Estimates for ideal, clean interfaces

## BaTiO3(100) (P4mm)/Rb2CaH4(001) (I4/mmm) interface
ML-estimated r2SCAN+rVV10 results
work of separation (WoS): 0.79 J/m^2

## Ta2B(101) (I4/mcm)/PtCoO2(0001) (R-3m) interface
ML-estimated r2SCAN+rVV10 results
work of separation (WoS): 6.51 J/m^2

## Mo2C(111) (Pbcn)/IrO2(100) (P42/mnm) interface
ML-estimated r2SCAN+rVV10 results
work of separation (WoS): 4.2 J/m^2

## Co2B(211) (I4/mcm)/Tb(10-10) (P63/mmc) interface
ML-estimated r2SCAN+rVV10 results
work of separation (WoS): 4 J/m^2

## Ir2P(111) (Fm-3m)/CaCO3(0001) (R-3c) interface
ML-estimated r2SCAN+rVV10 results
remark: this method failed a lab check: work of separation
work of separation (WoS): 0.58 J/m^2

## YbIn(100) (Pm-3m)/ZrSi2(010) (Cmcm) interface
ML-estimated r2SCAN+rVV10 results
work of separation (WoS): 3.06 J/m^2

## V2C(110) (Pbcn)/TaSe3(001) (P21/m) interface
ML-estimated r2SCAN+rVV10 results
work of separation (WoS): 3.11 J/m^2

## ZnGeAs2(100) (I-42d)/CaGeN2(001) (I-42d) interface
ML-estimated r2SCAN+rVV10 results
work of separation (WoS): 1.52 J/m^2

## Im-3m W(110) on Pm-3m ScAl3(110)
ML-estimated r2SCAN+rVV10 results
work of separation (WoS): 3.6 J/m^2

## IrO2(110) (P42/mnm)/PbSe(111) (Fm-3m) interface
ML-estimated r2SCAN+rVV10 results
remark: this method failed a lab check: work of separation
work of separation (WoS): 0.97 J/m^2

## Pm-3m HoRh(110) on I4/mcm V5Si3(101)
ML-estimated r2SCAN+rVV10 results
work of separation (WoS): 3.43 J/m^2

## Cu(110) (Fm-3m)/ScNi2(100) (Fd-3m) interface
ML-estimated r2SCAN+rVV10 results
work of separation (WoS): 3.88 J/m^2

## LaRu2(110) (Fd-3m)/WSi2(001) (I4/mmm) interface
ML-estimated r2SCAN+rVV10 results
work of separation (WoS): 4.28 J/m^2

## AgInS2(101) (I-42d)/MgH2(110) (P42/mnm) interface
ML-estimated r2SCAN+rVV10 results
work of separation (WoS): 0.82 J/m^2

## Mo2N(100) (I41/amd)/Pd(110) (Fm-3m) interface
ML-estimated r2SCAN+rVV10 results
work of separation (WoS): 3.68 J/m^2

## ScPt3(100) (Pm-3m)/FePd(101) (P4/mmm) interface
ML-estimated r2SCAN+rVV10 results
work of separation (WoS): 3.58 J/m^2

## Pd(111) coating on GaN(10−10) (wurtzite type)
ML-estimated r2SCAN+rVV10 results
remark: this method failed its lab check
interfacial cleavage energy: 2.37 J/m^2

## Li(110) coating on Mo5Si3(101) (W5Si3 type)
ML-estimated r2SCAN+rVV10 results
remark: this method has passed no lab check, and failed one on pairs that react
interfacial cleavage energy: 2.23 J/m^2

## NbSi2(10-11) (P6222)/MnPt(110) (P4/mmm) interface
ML-estimated r2SCAN+rVV10 results
work of separation (WoS): 3.35 J/m^2

## C2/m Nb6C5(11-1) on P63/mmc Tm(10-10)
ML-estimated r2SCAN+rVV10 results
work of separation (WoS): 3.75 J/m^2

## P63/mmc Mg(10-11) on F-43m NbRuSb(110)
ML-estimated r2SCAN+rVV10 results
remark: this method failed a lab check: work of separation
work of separation (WoS): 2.06 J/m^2

## FeP2(101) (Pnnm)/BaMoO4(001) (I41/a) interface
ML-estimated r2SCAN+rVV10 results
work of separation (WoS): 0.74 J/m^2

## Mg(0001) (P63/mmc)/Ru2Si(100) (Pnma) interface
ML-estimated r2SCAN+rVV10 results
work of separation (WoS): 3.38 J/m^2

## Ni(111) on PbWO4(001) (scheelite structure)
ML-estimated r2SCAN+rVV10 results
remark: this method failed a lab check: a work of adhesion's change between two substrates
interfacial cleavage energy: 0.96 J/m^2